Machine-learning estimates, not calculations

Task: estimate the surrogate r2SCAN+rVV10 result for the C2/m TaAs2(20-1)/I-42d AgInS2(110) interface (remark: this method failed a lab check: work of separation).
Answer: work of separation 0.96 J/m²

Q: What does surrogate r2SCAN+rVV10 give for the Im-3m V(110)/P4/mmm CuAu(110) interface?
A: The work of separation is 3.81 J/m².

Q: What does surrogate r2SCAN+rVV10 give for Cmcm LaRh(111) on R-3m Bi(0001)?
A: The work of separation is 1.32 J/m².

Task: estimate the surrogate r2SCAN+rVV10 result for the Cu(111)/OsB2(110) interface (remark: this method has passed no lab check, and failed one on pairs that react).
Answer: work of separation 3.38 J/m²

Q: What does surrogate r2SCAN+rVV10 give for the P4/nmm HfSiS(001)/F-43m BAs(110) interface (remark: this method failed a lab check: work of separation)?
A: The work of separation is 0.32 J/m².

Task: estimate the surrogate r2SCAN+rVV10 result for Cmc21 BaZnF4(110) on P42/mnm MnF2(101).
Answer: work of separation 0.75 J/m²

Task: estimate the surrogate r2SCAN+rVV10 result for the C2/m As2Te3(001)/R-3m KNdS2(10-11) interface.
Answer: work of separation 0.4 J/m²

Q: What does surrogate r2SCAN+rVV10 give for Cc Cu2SiSe3(010) on Fm-3m Rb2S(110)?
A: The work of separation is 0.77 J/m².

Q: What does surrogate r2SCAN+rVV10 give for Pm-3n Nb3Au(100) on P6/mmm HfB2(11-20)?
A: The work of separation is 4.99 J/m².

Task: estimate the surrogate r2SCAN+rVV10 result for P63/m Si3N4(10-10) on P63/mmc AgCoO2(0001).
Answer: work of separation 1.76 J/m²

Q: What does surrogate r2SCAN+rVV10 give for R-3 Mo3Te4(10-11) on P212121 BeO2H2(001) (remark: this method failed a lab check: work of separation)?
A: The work of separation is 0.28 J/m².

Q: What does surrogate r2SCAN+rVV10 give for the F-43m ZnS(111)B/Fm-3m Ar(111) interface?
A: The work of separation is 0.13 J/m².